Calculated results with some random noise added

When a complex of La substituting for Hf and substitutional La on the Hf sublattice in monoclinic HfO2 is calculated with approximate HSE06 (remark: the host may rearrange around La_Hf–La_Hf(0)), the binding energy, neutral complex from neutral partners is 0.72 eV.